# Output of a DFT surrogate

Calculations on As incorporated on the Se sublattice in Cu8CdMg3Ge4Te12Se4 [Cm] (under the most favorable growth conditions for the defect) with ML-r2SCAN+rVV10 with HSE06 band edges (remark: further charges may be stable) yield an E_form (EF at midgap) of 0.58 eV.
Calculations on La on Ba's site in Ba2SeS [R-3m] (in the growth that favours it most) with ML-r2SCAN+rVV10 with HSE06 band edges (remark: further charges may be stable) yield an E_form (EF at midgap) of -1.04 eV.
Calculations on Cl incorporated on the O sublattice in cubic zirconium oxysulfide (under the most favorable growth conditions for the defect) with ML-r2SCAN with HSE06 band edges (remark: further charges may be stable) yield an E_form (EF at midgap) of 1.34 eV.
Calculations on a Se interstitial in Na2Al2Se3 (sodium aluminum selenide) [C2/m] (under the most favorable growth conditions for the defect) with ML-r2SCAN+rVV10 with HSE06 band edges (remark: further charges may be stable) yield an E_form (EF at midgap) of 1.23 eV.
With an ML model of the study of a defect (r2SCAN, against HSE06's band edges), we obtain for N incorporated on the O sublattice in Ag2Nb4O11 (silver niobium oxide) [R-3c] (remark: further charges may be stable) a formation energy of the defect with the Fermi level at mid-gap, under growth conditions that favour it of 3.83 eV.
With an ML model of the study of a defect (r2SCAN, against HSE06's band edges), we obtain for Bi incorporated on the S sublattice in MgBe2S3 (magnesium beryllium sulfide) [Cc] (remark: further charges may be stable) a formation energy of the defect with the Fermi level at mid-gap, under growth conditions that favour it of 2.40 eV.
With an ML model of the study of a defect (r2SCAN+rVV10, against HSE06's band edges), we obtain for Cu at an interstitial site in InZnAsSe [R3m] (remark: further charges may be stable) a formation energy of the defect with the Fermi level at mid-gap, under growth conditions that favour it of 0.97 eV.
Calculations on S incorporated on the Sb sublattice in ScPdSb (scandium palladium antimonide) [F-43m] (under the most favorable growth conditions for the defect) with ML-r2SCAN with HSE06 band edges (remark: further charges may be stable) yield an E_form (EF at midgap) of 2.27 eV.
Calculations on B at an interstitial site in PbCl2-type calcium fluoride (under the most favorable growth conditions for the defect) with ML-r2SCAN with HSE06 band edges (remark: further charges may be stable) yield an E_form (EF at midgap) of 3.54 eV.
With ML-r2SCAN with HSE06 band edges, we obtain for Co incorporated on the Cu sublattice in cuprite copper(I) oxide (under the most favorable growth conditions for the defect) (remark: further charges may be stable) an E_form (EF at midgap) of 1.50 eV.
With ML-r2SCAN with HSE06 band edges, we obtain for an O vacancy defect in SrLa2O4 (strontium lanthanum oxide) [Cmcm] (under the most favorable growth conditions for the defect) (remark: further charges may be stable) an E_form (EF at midgap) of -1.93 eV.
Calculations on Pb on Bi's site in BiAsO4 [P21/c] (in the growth that favours it most) with ML-r2SCAN with HSE06 band edges (remark: further charges may be stable) yield an E_form (EF at midgap) of 0.17 eV.
Calculations on antisite Sn on the Cu sublattice in Cu2SnO4 (copper tin oxide) [Fd-3m] (under the most favorable growth conditions for the defect) with ML-r2SCAN with HSE06 band edges (remark: further charges may be stable) yield an E_form (EF at midgap) of 0.35 eV.
With an ML model of the study of a defect (r2SCAN+rVV10, against HSE06's band edges), we obtain for H at an interstitial site in Al2BeHg3Cu2Te8 [P-4] (remark: further charges may be stable) a formation energy of the defect with the Fermi level at mid-gap, under growth conditions that favour it of 1.75 eV.
Calculations on Mo incorporated on the Ta sublattice in TaAl3Ca3Ge2O14 [P321] (under the most favorable growth conditions for the defect) with ML-r2SCAN with HSE06 band edges (remark: further charges may be stable) yield an E_form (EF at midgap) of 0.12 eV.
With ML-r2SCAN with HSE06 band edges, we obtain for Ba incorporated on the Mg sublattice in Al2MgSiN4 [I-42m] (under the most favorable growth conditions for the defect) (remark: further charges may be stable) an E_form (EF at midgap) of 4.54 eV.